Estimated by a model fitted to DFT

1. Si2N2O in Cmc21, Cd on Si's site next to interstitial Cu: ML-predicted HSE06 binding energy (positive if they attract) (Cd_Si(0) + Cu_i(+1) → Cd_Si–Cu_i(+1)) 1.99 eV
2. baddeleyite-type hafnium oxide, defect pair of a N substitutional on O and interstitial N (N(O)–N(i)): ML-estimated HSE06 binding energy (positive if they attract) (N_O(-1) + N_i(+1) → N_O–N_i(0)) 1.54 eV
3. tetragonal strontium titanate, defect pair of a Mg substitutional on Ti and a Sc substitutional on Ti (Mg(Ti)–Sc(Ti)): surrogate HSE06 binding energy (positive if they attract) (Mg_Ti(0) + Sc_Ti(-1) → Mg_Ti–Sc_Ti(-1)) 0.07 eV
4. h-boron nitride in P63/mmc, #194, defect pair of a Sr substitutional on B and interstitial H (Sr(B)–H(i)): estimated HSE06 binding energy (positive if they attract) (Fermi level at the conduction band's bottom) 0.37 eV